Estimates, from a fitted model

ML-estimated characteristic Debye temperature [kelvin]:
BaSc2Se4: 260
TiPd4Ag: 290
Sm2CuP3: 340
CrTe4Ir: 200
La2InCo9: 270
La7Mg3: 170
Sc2(FeGe)3 (P-1, triclinic): 420
AsCoO: 500